Estimates from a network trained on simulations for materials that may not exist (not first-principles results)

Zr–Te–Nb–Ti–O glass (22.5 at.% Zr, 7.3 at.% Te, 1.7 at.% Nb, 1.7 at.% Ti and 66.9 at.% O) by ML-r2SCAN+rVV10 (remark: a learned potential made the glass) -> formation energy per atom -3.03 eV atom⁻¹
orthorhombic As16 Cd7 Mo1 (I222, #23) by ML-r2SCAN, quasi-harmonic to first order -> direction-averaged linear expansion coefficient αL(300 K) computed with the r2SCAN functional 8.2 ×10⁻⁶ K⁻¹
film of Zn(0001) on molybdite-structured MoO3(100) by ML-r2SCAN+rVV10 with HSE06 band edges -> Schottky barrier height for electrons 0.44 eV
tetragonal Ba1 Bi1 O4 Rb1 (I4mm, #107), (1 1 0)-oriented surface by ML-DFT-r2SCAN -> ionization potential 5.49 eV
Hf4Ga2As (I41/amd), neutral Hf vacancy, Hf-rich by ML-DFT-r2SCAN -> ΔEf 2.20 eV
tetragonal Be1 N2 Zn2 (I4/mmm, #139) by ML-DFT-HSE06 -> estimated bandgap energy 1.37 eV
CaAs7Ge8Te16 (Cm) by ML-HSEsol -> E_form -0.08 eV atom⁻¹
tetragonal Mg3 O4 Pd1 (I4/mmm, #139) by ML-DFT-HSE06 -> E_form -2.16 eV atom⁻¹
tetragonal Br4 O1 W1 (I4, #79) by ML-r2SCAN and r2SCAN+rVV10 -> static dielectric constant κ 9.8
cubic Au3 Ge4 Mg3 (Im-3m, #229), (3 2 1)-oriented surface by ML-DFT-r2SCAN -> surface formation energy 0.66 J/m²
Sn2Si3O8 (C2/m) by ML-DFT-HSE06 -> electronic part of the relative permittivity (εel) 3.61
CoSi on 3C-SiC(001) by ML-DFT-r2SCAN -> interfacial energy per unit area (γ_int) 2.17 J/m²